A fitted model's guesses for real and hypothetical materials:

With ML-r2SCAN+U, we obtain for Ba$_3$FeSi$_2$O$_9$ in #194 (remark: without LO-TO splitting) a highest zone-center phonon frequency of 953 cm-1.
Calculations on NiAg$_4$Au$_{11}$ in #139 with ML-r2SCAN yield a bulk modulus of 143 GPa.
With an ML model of a dielectric-dependent hybrid + spin-orbit coupling, we obtain for the junction between KTaO$_3$ and CaTiO$_3$ grown on K$_{0.5}$Ag$_{0.5}$TaO$_3$(001) (remark: this method failed a lab check) a hole barrier from the first layer into the second of -0.22 eV.
With ML-r2SCAN, we obtain for the (10-10) surface of Ti6CrGa2 in P-62m a work function of 4.00 eV.
With ML-r2SCAN, we obtain for Li6Si2SnHgGe2Se12 in P1 a static dielectric constant of 13.6.
With ML-r2SCAN+rVV10, we obtain for a NbN(100) (Fm$\bar{3}$m)/ZnS(10$\bar{1}$0) (P6$_3$mc) junction (remark: this method failed a lab check) a work of separation of 0.90 J/m².
Calculations on a Ti$_3$AlC(100) (Pm$\bar{3}$m)/AlGa$_3$N$_4$(010) (Cm) [wurtzite (11-20)] stack with ML-r2SCAN+rVV10 with HSE06 band edges (remark: this method failed a lab check) yield an electron barrier of 1.09 eV.
With ML-r2SCAN, we obtain for NaGa$_3$Bi in #8 a phonon-limited resistivity at 300 K of 47 μΩ cm.